Crystal & Theory & Contact potential [eV] \\
\hline
cubic Ba$_{3}$SnO (110)/rhombohedral NiS (11$\bar{2}$0) interface & ML-r²SCAN+rVV10 & -3.5 \\
tetragonal RuO$_{2}$ (110)/tetragonal TaAs (001) interface & ML-r²SCAN+rVV10 & 1.2 \\
hexagonal Hf$_{5}$Si$_{3}$ (10$\bar{1}$0)/orthorhombic Mo$_{2}$C (111) interface & ML-r²SCAN+rVV10 & -0.3 \\
cubic PrH$_{2}$ (111)/cubic NdS (100) interface & ML-r²SCAN+rVV10 & 0.5 \\
tetragonal Sn (101)/hexagonal TaGe$_{2}$ (10$\bar{1}$0) interface & ML-r²SCAN+rVV10 & 0.2 \\
cubic VTc (110)/cubic Cu (111) interface, fit 2 & ML-r²SCAN+rVV10 & -0.1 \\
cubic AuZn (100)/rhombohedral Bi$_{4}$Se$_{3}$ (0001) interface & ML-r²SCAN+rVV10 & -0.1 \\
tetragonal W$_{5}$Si$_{3}$ (101)/cubic Ir$_{2}$P (100) interface, fit 3 & ML-r²SCAN+rVV10 & -0.5 \\
orthorhombic Ti$_{3}$B$_{4}$ (001)/orthorhombic Mo$_{2}$C (101) interface, fit 2 & ML-r²SCAN+rVV10 & -0.3 \\
Fm-3m Au(111) on Cmcm YGe(001) & ML-r²SCAN+rVV10 & 2.0 \\
tetragonal V$_{8}$N (210)/cubic HfRu (110) interface & ML-r²SCAN+rVV10 & -0.2 \\
orthorhombic SrRuO$_{3}$ (100)/orthorhombic IrSi (010) interface & ML-r²SCAN+rVV10 & -0.2 \\
cubic Co$_{2}$FeGa (100)/tetragonal Ba$_{2}$Nb$_{5}$O$_{9}$ (001) interface & ML-r²SCAN+rVV10 & 1.2 \\
Fd-3m Ti2C(100) on Fm-3m InTe(100) & ML-r²SCAN+rVV10 & -0.6 \\
hexagonal LiPd (10$\bar{1}$1)/cubic PtSn$_{2}$ (111) interface & ML-r²SCAN+rVV10 & -0.6 \\
cubic ScAl$_{3}$ (110)/hexagonal ScTe (10$\bar{1}$0) interface & ML-r²SCAN+rVV10 & 0.1 \\
cubic VRh$_{3}$ (100)/hexagonal Ru$_{2}$B$_{3}$ (10$\bar{1}$1) interface, fit 2 & ML-r²SCAN+rVV10 & -0.1 \\
orthorhombic WTe$_{2}$ (001)/tetragonal Sr$_{2}$Nb$_{5}$O$_{9}$ (001) interface & ML-r²SCAN+rVV10 & 2.3 \\
trigonal Ta$_{2}$C (0001)/tetragonal YB$_{4}$ (100) interface & ML-r²SCAN+rVV10 & 1.2 \\
orthorhombic Pt$_{2}$Ge$_{3}$ (100)/hexagonal MoN (11$\bar{2}$0) interface, fit 4 & ML-r²SCAN+rVV10 & 0.6 \\
cubic FeNi$_{3}$ (111)/tetragonal Zr$_{2}$Si (001) interface & ML-r²SCAN+rVV10 & 0.8 \\
cubic Ba$_{3}$SnO (100)/cubic YNi$_{2}$ (110) interface & ML-r²SCAN+rVV10 & -1.0 \\
P42/mnm IrO2(100) on I4/mcm Fe2B(101) & ML-r²SCAN+rVV10 & 1.9 \\
cubic RuAl (100)/cubic TmIn$_{3}$ (100) interface & ML-r²SCAN+rVV10 & 0.5 \\
hexagonal AlB$_{2}$ (0001)/orthorhombic V$_{2}$B$_{3}$ (010) interface & ML-r²SCAN+rVV10 & 1.7 \\
P6/mmm YbSi2(11-20) on P6/mmm TaB2(0001) & ML-r²SCAN+rVV10 & -0.9 \\
cubic Rh$_{2}$P (100)/cubic TaN (100) interface & ML-r²SCAN+rVV10 & 1.6 \\
cubic NiSi$_{2}$ (110)/monoclinic MoTe$_{2}$ (001) interface & ML-r²SCAN+rVV10 & 0.0 \\
cubic NbIr$_{3}$ (100)/hexagonal Mg (0001) interface, fit 2 & ML-r²SCAN+rVV10 & 1.2 \\
cubic HoAs (100)/cubic LaSe (100) interface & ML-r²SCAN+rVV10 & 1.7 \\
tetragonal Sn (110)/tetragonal Ta$_{2}$B (001) interface & ML-r²SCAN+rVV10 & -0.5 \\
cubic Pd$_{3}$Sn (100)/cubic BaNbO$_{3}$ (100) interface & ML-r²SCAN+rVV10 & 2.6 \\